Learned estimates of DFT results for materials that may not exist (not first-principles results)

| Compound | Space group | Functional | Formation enthalpy [eV atom⁻¹] |
|---|---|---|---|
| GaGeCO$_6$ | P2$_1$/c, no. 14 | ML-r2SCAN+rVV10 | -1.58 |
| Sr3NbO6 | P21/c | ML-DFT (r2SCAN) | -2.94 |
| Na$_4$CdSF$_4$ | P4/nmm, no. 129 | ML-DFT (r2SCAN) | -2.48 |
| In$_4$CuAg$_2$Pt$_3$Rh$_6$ | P4/mmm, no. 123 | ML-DFT (r2SCAN) | -0.25 |
| Ba$_2$AlZn$_{10}$Rh$_6$Au | Cmmm, no. 65 | ML-DFT (r2SCAN) | -0.45 |
| Nb$_2$CaSi$_2$ | P4/mbm, no. 127 | ML-DFT (r2SCAN) | -0.52 |
| Sr$_2$LaTi$_2$O$_7$ | Cm, no. 8 | ML-r2SCAN+U | -3.47 |
| Ag$_{23}$Zn(AsO$_4$)$_7$(SO$_4$) | C2, no. 5 | ML-hybrid DFT (HSE06) | -0.68 |